Estimated by a model fitted to DFT

Calculations on F-43m VFeSb(100) on Fm-3m Rb2O(111) with ML-estimated r²SCAN+rVV10 yield a work of separation per unit area of 1.13 J m⁻².
Calculations on Sc(0001) on V2C(110) (ζ-Fe2N structure) with ML-estimated r²SCAN+rVV10 (remark: this method has passed no lab check, and failed one on pairs that react) yield an interface separation energy of 3.61 J m⁻².
With ML-estimated r²SCAN+rVV10, we obtain for a film of α-Al(111) on tetragonal FePt(100) a work of separation per unit area of 4.65 J m⁻².
With ML-estimated r²SCAN+rVV10, we obtain for P-4m2 InGaP2(112) [zincblende (110)] on F-43m InP(110) a work of separation per unit area of 1.72 J m⁻².
Calculations on P63mc MgTe(10-10) on Fm-3m LiBr(100) with ML-estimated r²SCAN+rVV10 yield a work of separation per unit area of 0.36 J m⁻².
With ML-estimated r²SCAN+rVV10, we obtain for a film of fcc Au(100) on cubic Cs2PtCl6(111) (remark: this method failed a lab check: work of separation) a work of separation per unit area of 0.46 J m⁻².
With ML-estimated r²SCAN+rVV10, we obtain for a film of tetragonal Co2B(101) on tetragonal ZnF2(100) (remark: this method failed a lab check: work of separation) a work of separation per unit area of 0.99 J m⁻².
Calculations on a film of body-centered tetragonal In(110) on orthorhombic SnS(100) with ML-estimated r²SCAN+rVV10 (remark: this method failed a lab check: work of separation) yield a work of separation per unit area of 0.45 J m⁻².
With ML-estimated r²SCAN+rVV10, we obtain for a film of L12 ThRh3(111) on trigonal CaMg2As2(0001) (remark: this method failed a lab check: work of separation) a work of separation per unit area of 1.76 J m⁻².
With ML-estimated r²SCAN+rVV10, we obtain for Fe(110) bonded to SrO(001) (remark: this method failed a lab check: a work of adhesion's change between two substrates) an interface separation energy of 1.15 J m⁻².
Calculations on Pm-3m NdCd(100) on Fm-3m VN(100) with ML-estimated r²SCAN+rVV10 yield a work of separation per unit area of 2.2 J m⁻².
Calculations on a film of hexagonal Cd(0001) on orthorhombic HfTe5(010) with ML-estimated r²SCAN+rVV10 yield a work of separation per unit area of 0.37 J m⁻².
With ML-estimated r²SCAN+rVV10, we obtain for a film of hexagonal Tc(10-10) on β′-TaRu(101) a work of separation per unit area of 4.96 J m⁻².
Calculations on a film of β-K2SO4(001) on cubic PbS(111) with ML-estimated r²SCAN+rVV10 yield a work of separation per unit area of 0.44 J m⁻².
With ML-estimated r²SCAN+rVV10, we obtain for a film of cubic SrHg(100) on hexagonal MoSe2(0001) (remark: this method failed a lab check: work of separation) a work of separation per unit area of 1.16 J m⁻².
With ML-estimated r²SCAN+rVV10, we obtain for a film of α-Al(111) on monoclinic As2Se3(010) (remark: this method failed a lab check: work of separation) a work of separation per unit area of 0.43 J m⁻².
Calculations on a film of cubic Mo3Si(110) on rhombohedral PdCoO2(0001) with ML-estimated r²SCAN+rVV10 yield a work of separation per unit area of 5.27 J m⁻².
Calculations on a film of NaTl-type LiGa(111) on zircon-type CaCrO4(100) with ML-estimated r²SCAN+rVV10 (remark: this method failed a lab check: work of separation) yield a work of separation per unit area of 1.31 J m⁻².
Calculations on a film of cubic V3Ge(100) on hexagonal Co(0001) with ML-estimated r²SCAN+rVV10 yield a work of separation per unit area of 4.32 J m⁻².
Calculations on a film of L21 Co2FeAl(111) on cubic BAs(110) with ML-estimated r²SCAN+rVV10 (remark: this method failed a lab check: work of separation) yield a work of separation per unit area of 2.84 J m⁻².
Calculations on Cmcm BaCu4S3(010) on I-42d AgGaS2(110) with ML-estimated r²SCAN+rVV10 yield a work of separation per unit area of 0.52 J m⁻².
Calculations on a film of monoclinic Pt5Se4(001) on orthorhombic KAs(001) with ML-estimated r²SCAN+rVV10 (remark: this method failed a lab check: work of separation) yield a work of separation per unit area of 0.74 J m⁻².
Calculations on a film of hexagonal LiPd(10-10) on orthorhombic PdSi(111) with ML-estimated r²SCAN+rVV10 yield a work of separation per unit area of 3.53 J m⁻².
Calculations on Fm-3m PbF2(110) on Fd-3m MgSc2S4(110) with ML-estimated r²SCAN+rVV10 yield a work of separation per unit area of 0.86 J m⁻².